# Estimates from a network trained on simulations for real and hypothetical materials (not first-principles results)

Calculations on BaRu2Xe5F22 (Fmmm) with ML-r2SCAN shifted to the HSE06 gap yield a birefringence at long wavelengths of 0.171. Calculations on AlOBr (Pmmn) with ML-r2SCAN+rVV10 shifted to the HSE06 gap yield a birefringence at long wavelengths of 0.090. With ML-r2SCAN shifted to the HSE06 gap, we obtain for Na2Si2SeS3 (P3m1) a birefringence at long wavelengths of 0.207. With ML-r2SCAN shifted to the HSE06 gap, we obtain for AgBiS2 (I41/amd) a birefringence at long wavelengths of 0.77. With ML-r2SCAN shifted to the HSE06 gap, we obtain for the dysprosium cobalt aluminum selenide Dy3CoAlSe7 (P6_3) a birefringence at long wavelengths of 0.078. Calculations on Ce3AgGeS7 (P6_3) with ML-r2SCAN shifted to the HSE06 gap yield a birefringence at long wavelengths of 0.0268. With ML-r2SCAN shifted to the HSE06 gap, we obtain for Sr3Bi2(PO4)4 (C2/c) a birefringence at long wavelengths of 0.034. Calculations on the lithium cesium fluoride Li2CsF6 (P-1) with ML-r2SCAN shifted to the HSE06 gap yield a birefringence at long wavelengths of 0.53. Calculations on TiP2S8 (P-4n2) with ML-r2SCAN+rVV10 shifted to the HSE06 gap yield a birefringence at long wavelengths of 0.212. Calculations on C6H12Br2MgN4O2 (P21/c) with ML-r2SCAN+rVV10 shifted to the HSE06 gap yield a birefringence at long wavelengths of 0.124. Calculations on C11H12N4 (P-1) with ML-r2SCAN+rVV10 shifted to the HSE06 gap yield a birefringence at long wavelengths of 0.44. Calculations on the francium cesium gallium fluoride Fr2CsGa3F12 (P2_1/c) with ML-r2SCAN shifted to the HSE06 gap yield a birefringence at long wavelengths of 0.0059. With ML-r2SCAN+U+rVV10 shifted to the HSE06 gap, we obtain for NaCu2CrCl8 (P-1) a birefringence at long wavelengths of 0.213. Calculations on C12H11NO3S2 (P21) with ML-r2SCAN+rVV10 shifted to the HSE06 gap yield a birefringence at long wavelengths of 0.193. With ML-r2SCAN+U shifted to the HSE06 gap, we obtain for the rubidium potassium nickel fluoride Rb2KNi2F7 (I4/mmm) a birefringence at long wavelengths of 0.0019. With ML-r2SCAN+rVV10 shifted to the HSE06 gap, we obtain for K2NpScIn3Se9 (P-1) a birefringence at long wavelengths of 0.192. Calculations on Rb3AuTe2 (R-3c) with ML-r2SCAN shifted to the HSE06 gap + SOC yield a birefringence at long wavelengths of 0.45. With ML-r2SCAN+rVV10 shifted to the HSE06 gap, we obtain for CsPOBr4 (C2) a birefringence at long wavelengths of 0.126. With ML-r2SCAN shifted to the HSE06 gap, we obtain for SrMg3N2I2 (P3m1) a birefringence at long wavelengths of 0.039. Calculations on the cesium palladium bromide Cs2PdBr7 (I4/mmm) with ML-r2SCAN+rVV10 shifted to the HSE06 gap yield a birefringence at long wavelengths of 0.55. With ML-r2SCAN+U shifted to the HSE06 gap, we obtain for Ca3MgMnO6 (R-3c) a birefringence at long wavelengths of 0.047. With ML-r2SCAN shifted to the HSE06 gap, we obtain for Rb4SeO5 (R3c) a birefringence at long wavelengths of 0.0150. With ML-r2SCAN shifted to the HSE06 gap, we obtain for Cs2Mo(IO3)6 (R-3) a birefringence at long wavelengths of 0.047. Calculations on the praseodymium erbium oxide Pr3ErO6 (C222_1) with ML-r2SCAN shifted to the HSE06 gap yield a birefringence at long wavelengths of 0.0104.